crystal & method & remark & result \\
\hline
hexagonal CdSe(101̄0) covered by Mg₂NF(001) & ML-r2SCAN+rVV10 with HSE06 band edges & - & valence band offset E_v(Mg₂NF) − E_v(CdSe) -0.17 eV \\
La₂SiO₅(100) covered by MgH₂(101) & ML-r2SCAN+rVV10 with HSE06 band edges & - & valence band offset E_v(MgH₂) − E_v(La₂SiO₅) 1.19 eV \\
BaZnOS(010) covered by YAlO₃(001) & ML-r2SCAN+rVV10 with HSE06 band edges & - & valence band offset E_v(YAlO₃) − E_v(BaZnOS) -1.38 eV \\
AlInN₂(100) [wurtzite (11-20)] covered by CoAl₂O₄(100) & ML-r2SCAN+rVV10 with HSE06 band edges & - & valence band offset E_v(CoAl₂O₄) − E_v(AlInN₂) -0.34 eV \\
Fm-3m LiH(100) on Cmcm Ta3N5(001) & ML-r2SCAN+rVV10 with HSE06 band edges & - & valence band offset E_v(LiH) − E_v(Ta₃N₅) -0.34 eV \\
SnS(100) covered by SnTe(110) & ML-r2SCAN+rVV10 with HSE06 band edges & - & valence band offset E_v(SnTe) − E_v(SnS) 0.55 eV \\
SiS₂(010) covered by ZnO(112̄0) & ML-r2SCAN+rVV10 with HSE06 band edges & - & valence band offset E_v(ZnO) − E_v(SiS₂) 0.57 eV \\
tetragonal PbTiO₃(100) covered by Li₃NbO₄(100) & ML-r2SCAN+rVV10 with HSE06 band edges & - & valence band offset E_v(Li₃NbO₄) − E_v(PbTiO₃) -1.49 eV \\
CdAs₂(110) covered by ScCl₃(0001) & ML-r2SCAN+rVV10 with HSE06 band edges & - & valence band offset E_v(ScCl₃) − E_v(CdAs₂) -4.18 eV \\
Rb₂TeCl₆(111) covered by HfO₂(010) [Pbca] & ML-r2SCAN+rVV10 with HSE06 band edges & - & valence band offset E_v(HfO₂) − E_v(Rb₂TeCl₆) -0.35 eV \\
InP(111)B covered by tetragonal ZrO₂(001) & ML-r2SCAN+rVV10 with HSE06 band edges & - & valence band offset E_v(ZrO₂) − E_v(InP) -3.63 eV \\
P-3m1 CaO2H2(0001) on Fd-3m Ge(110) & ML-r2SCAN+rVV10 with HSE06 band edges & - & valence band offset E_v(CaO₂H₂) − E_v(Ge) -1.53 eV \\
Zn₃P₂(100) covered by CaF₂(111), lattice match 2 & ML-r2SCAN+rVV10 with HSE06 band edges & - & valence band offset E_v(CaF₂) − E_v(Zn₃P₂) -5.88 eV \\
KErS₂(0001) covered by tetragonal HfO₂(001) & ML-r2SCAN+rVV10 with HSE06 band edges & 4f levels left out & valence band offset E_v(HfO₂) − E_v(KErS₂) -5.51 eV \\
Bi₂MgO₆(110) covered by KCl(110) & ML-r2SCAN+rVV10 with HSE06 band edges & - & valence band offset E_v(KCl) − E_v(Bi₂MgO₆) -0.22 eV \\
Pb₃O₄(100) covered by cubic C(111) & ML-r2SCAN+rVV10 with HSE06 band edges & - & valence band offset E_v(C) − E_v(Pb₃O₄) -0.35 eV \\